Estimates, from a fitted model

ML-estimated volume per atom [Å³]
H8PtN2F6: 8.8
RbHfCuSe3: 25
SrC6ON2H6S2: 12.8
GaPd5I2: 20
Co5Sb4Cl2O12: 14.4
CuAg2PO4F (Pbcn): 12.4
YbOs4Sn12: 22
HgH2C4O4: 11.7
Li4Cd2TlAuCl12: 24
Rb3GaAs2: 36
LiHoO2: 12.9
SrCd2F6 (P-1, triclinic): 14.5
Na10Te4Br3: 29
Eu3SnAu5 (Imma, orthorhombic): 24
LaMgCo: 23
CaAlNiSn2O9: 11.5
NF3 (nitrogen(III) fluoride): 15.7
CeAg3H7: 11.0
PCuS3F: 21
K2Nd3Co5O13: 11.9
Eu5Mn2P5F: 23
Er2Si2Sn: 21
GaCu6: 12.2
Sn2C: 21
Ba2OF5: 16.9
LiCaAsO4: 12.6
K3NaTe9Os2: 33
Ba4O6Pd: 17.3
FeBi: 21
InCuSF: 16.4
Y3Cu3Al7P5 (P63/mmc, hexagonal): 17.9
Tb3ZnO5 (P21/c, monoclinic): 13.6